Estimates, from a fitted model

Columns: ML-estimated specific electrical resistance [μΩ cm]; ML-estimated shear modulus μ [GPa]; ML-estimated θ_D [kelvins]; ML-estimated average volume per atom [Å³]
B3 Ho1 is 34, 119, 610, 11.0
Ge1 Nb2 P1 is 44, 101, 442, 16.1
C1 Co2 Si2 Zr1 is 68, 102, 502, 12.4
NdGa₁.₇Ni₀.₃ is 90, 46.4, 303, 21
Cu4 Sb12 Sr1 is 140, 26.6, 218, 25
Si4 Ti3 Y2 is 73, 75, 504, 17.6
LaAs₁.₃₉S₀.₆₁ is 160, 39.3, 280, 24
C1 Dy2 Ga2 Ni2 is 64, 59, 324, 16.1
HoNb2Ga4 is 46, 75, 365, 17.7
C1 Ca3 [P6₃/mcm, No. 193] is 30, 11.5, 264, 31
Na₁.₇₉Tl₀.₀₁Mo₆Se₆ [P6₃/m, No. 176] is 110, 20.7, 212, 21
C4 Cr1 Ta1 Ti1 Zr1 is 120, 184, 696, 10.7
Au1 Nd1 Si3 is 37, 52, 356, 18.7
PrPd2B2C is 90, 66, 376, 13.0
EuFe4Si2 is 330, 63, 377, 14.6
Al3 Eu5 is 200, 19.1, 190, 32